Properties predicted by machine learning for materials that may not exist

Q: What does ML-r²SCANh give for trigonal LaTiSbO6 (space group P312, No. 149)?
A: The predicted E_gap is 4.42 eV.